Predictions of a model fitted to DFT for possibly hypothetical materials (not first-principles results):

crystal; space group; system; theory; result
K3Ge3Mo2O12; Ia-3d; -; ML-DFT (r2SCAN); density 4.55 g/cm³
Li2MnSnSe4; Pc; (100) surface; ML-r²SCAN+rVV10; predicted gap at face 1.52 eV
SrZn2PtSn; I4mm; -; ML-DFT (r2SCAN); resistivity times mean free path along worst axis 16.6 ×10⁻¹⁶ Ω m²
Mg3Sc6Al4Ge6Pd8; P1; -; ML-DFT (r2SCAN); transverse sound speed 2.98 km/s
In0.125Al0.625Ga0.25N–Al0.8125In0.1875N heterointerface (substrate: AlN(0001)); -; -; ML-HSE06 + spin-orbit coupling; predicted second layer's gap 3.60 eV
KAcSnTe4; P21/m; -; ML-r²SCAN+rVV10; distance to the next conduction band 0.40 eV
ScMn3Al9; C2/m; -; ML-DFT (r2SCAN); lead of parallel spins over the best other order -16 meV per magnetic atom
Ho2Sc17; R-3m; -; ML-DFT (r2SCAN); interband ε2 (0.75 eV) 37.7
NaBa2Te3; P63mc; -; ML-DFT (r2SCAN); predicted least direct gap 0.61 eV
In12MoC4NO6; P3m1; -; ML-DFT (r2SCAN); colour CIELAB (L*) 58.5
MgAl6CrNi14Au3; P21; -; ML-DFT (r2SCAN); cohesive energy with spin-orbit coupling 4.41 eV/atom
ScMgIn2; Fm-3m; -; ML-DFT (r2SCAN); wavelength (dip in reflectance) 519 nm